Machine-learning estimates for real and hypothetical materials

Calculations on the La-Ca-Ir compound La2CaIr [Immm, no. 71] with ML-r2SCAN+rVV10 yield a magnetic moment of 0.006 μB/atom.
With ML-r2SCAN+rVV10, we obtain for LaMgPO [P4/nmm, no. 129] a magnetic moment of 0.000 μB/atom.